{"formula": "Cs2Au2IrO4", "sg": "C2/m", "xc": "ML-r²SCAN and HSE06", "highest polar longitudinal frequency [cm-1]": 755}
{"formula": "Sn3SO5", "sg": "P63/mcm", "xc": "ML-r²SCAN", "highest polar longitudinal frequency [cm-1]": 796}
{"formula": "BaCa2Cl6", "sg": "Ccc2", "xc": "ML-r²SCAN+rVV10 and r²SCAN", "highest polar longitudinal frequency [cm-1]": 309}
{"formula": "Ge10Bi4B6O35", "sg": "C2/c", "xc": "ML-r²SCAN", "highest polar longitudinal frequency [cm-1]": 1194}
{"formula": "BaGe(PO4)2", "sg": "C2/m", "xc": "ML-r²SCAN", "highest polar longitudinal frequency [cm-1]": 1230}
{"formula": "CaFeTeCo6", "sg": "P1", "xc": "ML-r²SCAN+U and PBEsol+U", "highest polar longitudinal frequency [cm-1]": 320}
{"formula": "FrCaBiCl6", "sg": "P312", "xc": "ML-r²SCAN and r²SCAN+rVV10", "highest polar longitudinal frequency [cm-1]": 286}
{"formula": "As3PO6", "sg": "P-3c1", "xc": "ML-r²SCAN+rVV10 and r²SCAN", "highest polar longitudinal frequency [cm-1]": 1033}
{"formula": "Sr2YNbO6 (strontium yttrium niobate)", "sg": "P21/c", "xc": "ML-r²SCAN", "highest polar longitudinal frequency [cm-1]": 717}
{"formula": "C9H13N5O5", "sg": "P21", "xc": "ML-r²SCAN+U+rVV10 and r²SCAN+U", "highest polar longitudinal frequency [cm-1]": 3513}
{"formula": "BaAgScSe3", "sg": "P21/m", "xc": "ML-r²SCAN and r²SCAN+rVV10", "highest polar longitudinal frequency [cm-1]": 269}
{"formula": "Na2Pb3ZrS6", "sg": "C2/m", "xc": "ML-r²SCAN", "highest polar longitudinal frequency [cm-1]": 304}
{"formula": "CuAlIr4S8", "sg": "F-43m", "xc": "ML-r²SCAN and HSE06", "highest polar longitudinal frequency [cm-1]": 427}
{"formula": "VOF3 (vanadium trifluoride oxide)", "sg": "P21/c", "xc": "ML-r²SCAN and r²SCAN+rVV10", "highest polar longitudinal frequency [cm-1]": 1111}
{"formula": "Li2ScAlSe4", "sg": "I-4", "xc": "ML-r²SCAN+rVV10 and r²SCAN", "highest polar longitudinal frequency [cm-1]": 420}
{"formula": "SrMnSeO6", "sg": "P-31c", "xc": "ML-r²SCAN and HSE06", "highest polar longitudinal frequency [cm-1]": 743}